Machine-learned estimates follow: all values approximate what the named method would give, and none is a calculation or measurement. Some random noise has been added.

Our surrogate r2SCAN estimate of the relaxed interfacial work of separation for Sc(0001) bonded to TaN-ended Ta2N(11-21) (ε-Fe2N structure) with B at a coverage of 1.09 ML in between (remark: not checked against measurements) is 3.96 J/m2.
With the surrogate r2SCAN+rVV10 functional, the separation energy per unit area (after relaxation, impurity kept on the side that minimizes the energy) for the Bi(0001)/RuB2(110) (ruthenium diboride structure) stack with 3.8 atoms of Si per square nanometre between the layers (remark: this method has passed no lab check, and failed one on pairs that react) works out to about 0.8 J/m2.
Within surrogate HSE06, the neutral binding energy (referenced to the two isolated neutral defects, positive if pairing is favoured) for an interstitial N atom directly beside one Pd atom in an interstitial position in Ge comes to 1.4 eV.
Checked the surrogate HSE06 complex binding energy (sum of the two neutral formation energies minus that of the neutral pair) for the Au interstitial directly beside substitutional F on the P site in InP and got 2.8 eV.
System: Ta(110) on YOF(0001) (rhombohedral oxyfluoride structure) with N at a dose of 8.1e14 cm^-2 where the two meet (remark: not checked against measurements); functional: surrogate r2SCAN; relaxed work of separation: 0.16 J/m².
For the sequential binding energy (energy with which the preformed neutral cluster holds one further neutral interstitial) for Ta at an interstitial site bound to a vacancy with three Te on neighbouring lattice sites in silicon, the surrogate HSE06 value is 1.17 eV.
The surrogate HSE06 result for the pair stabilization energy (energy saved by combining two neutral defects into a neutral complex) of Se occupying one Si site paired with interstitial Nb at nearest-neighbour distance in SiGe (F-43m) is about 0.65 eV.
Surrogate r2SCAN+rVV10 | the Ag(001)/W2C(111) (ζ-Fe2N structure) junction incorporating 4.1 O atoms per square nanometre (remark: this method has passed no lab check, and failed one on pairs that react) | relaxed adhesion energy (work per area to split the interface, minimized over which surface keeps the impurity) | about 1.2 J/m2
The entry for one Cu atom in an interstitial position at the junction of amorphous La0.8Si0.2O1.6 and Si(001) (remark: an idealized interface; a learned potential made the glass) records the surrogate r2SCAN interface segregation energy (lowest-energy interface site minus semiconductor bulk site) as 0.3 eV.
For the bulk-to-interface transfer energy (dopant energy at the best interface site minus that in the semiconductor) of Be on the Si sublattice at the interface of CoSi2 on Si(111) (remark: an idealized interface), surrogate r2SCAN yields -1.2 eV.
For Ag(111) bonded to B-type pentoxide-type Ta2O5(100) with a sheet density of 3.7e14 S atoms per cm² in between (remark: this method failed a lab check: a work of adhesion's change between two substrates), the surrogate r2SCAN+rVV10 film-substrate work of separation (including relaxation, with the impurity remaining on the surface where it is more stable) is 0.6 J/m².
If surrogate r2SCAN is used for the Be-on-Si substitution at the interface of Si(110) with an overlayer of HfOs (remark: an idealized interface), the resulting interface segregation energy (lowest-energy interface site minus semiconductor bulk site) is -1.9 eV.
The surrogate r2SCAN functional places the energy of segregation (dopant at the optimal interface site minus dopant in the semiconductor) for substitutional Ga at the plane of contact between amorphous Hf0.7Ga0.3O1.85 and SiGe3(001) (remark: an idealized interface; a learned potential made the glass) at 0.0 eV.
The surrogate HSE06 prediction for the association energy (energy released on pairing, with all species neutral) of Au on a host lattice site and substitutional Se on the Ge site on neighbouring sites in Ge (Fd-3m) is 1.9 eV.
The surrogate HSE06 number for the pair binding energy (neutral charge states, negative if unbound) of the nearest-neighbour pair of Ca on the Zn sublattice and substitutional Si on the In site in crystalline InGaZnO4, with Ga and Zn ordered in rows is about 0.8 eV.
For the Al interstitial at the interface of AuCu (relaxed from COD 9004223) on Si(001) (remark: an idealized interface), surrogate r2SCAN gives the segregation energy (final minus initial energy as the dopant leaves the semiconductor interior for the best interface site) as -2.02 eV.
If surrogate r2SCAN is used for the AuSn/Si(110) interface with an interstitial Mn atom (remark: an idealized interface), the resulting bulk-to-interface segregation energy is -1.54 eV.
